Estimated by a model fitted to DFT

Calculations on Fe on Hf's site next to a vacancy of O in polar orthorhombic HfO2 (Pca21) with ML-estimated HSE06 (remark: shallow levels aren't counted) yield a ε(0/-1) − E_V of 4.33 eV.